# Learned estimates of DFT results for possibly hypothetical materials

amorphous Al73B21Zr6 oxide
functional: ML-r²SCAN+rVV10
remark: a learned potential made the glass
Young modulus: 137 GPa

amorphous Sn33S32Se35
functional: ML-r²SCAN+rVV10
remark: a learned potential made the glass
Young modulus: 25.1 GPa

amorphous H8Si92 (density 2.219 g/cm³)
functional: ML-r²SCAN+rVV10
remark: a learned potential made the glass
Young modulus: 105 GPa

amorphous ZnO–MgO–Ga2O3–WO3 (77.7 mol% ZnO, 13.5 mol% MgO, 3.6 mol% Ga2O3, 5.2 mol% WO3)
functional: ML-r²SCAN+rVV10
remark: a learned potential made the glass
Young modulus: 92 GPa

amorphous B2O3–Ta2O5 (72 mol% B2O3, 28 mol% Ta2O5)
functional: ML-r²SCAN+rVV10
remark: a learned potential made the glass
Young modulus: 52.2 GPa

amorphous Al0.54La0.35Ba0.11O0.51N0.62
functional: ML-r²SCAN+rVV10
remark: a learned potential made the glass
Young modulus: 97 GPa

amorphous Si0.72Y0.28O0.74N0.74
functional: ML-r²SCAN+rVV10
remark: a learned potential made the glass
Young modulus: 139 GPa

amorphous In61Sn21Zn13Ge5 oxide
functional: ML-r²SCAN+rVV10
remark: a learned potential made the glass
Young modulus: 109 GPa

amorphous C54H11Si35 (density 2.586 g/cm³)
functional: ML-r²SCAN+rVV10
remark: a learned potential made the glass
Young modulus: 250 GPa

amorphous SiO2–ZrO2–Al2O3 (62.4 mol% SiO2, 30.1 mol% ZrO2, 7.5 mol% Al2O3)
functional: ML-r²SCAN+rVV10
remark: a learned potential made the glass
Young modulus: 79 GPa

amorphous ZnO-In2O3 (molar ratio 90.1:9.9)
functional: ML-r²SCAN+rVV10
remark: a learned potential made the glass
Young modulus: 93 GPa

amorphous Sn17Ge52Te23Se8 (at.%)
functional: ML-r²SCAN+rVV10
remark: a learned potential made the glass
Young modulus: 43.4 GPa